Q: What does ML-r²SCAN give for a FeAs(11-21) slab (P63/mmc, #194)?
A: The E_surf is 1.03 J/m2.

Q: What does ML-r2SCAN+rVV10 give for Si7H9FO3 (P212121, #19)?
A: The ΔHf is -0.77 eV/atom.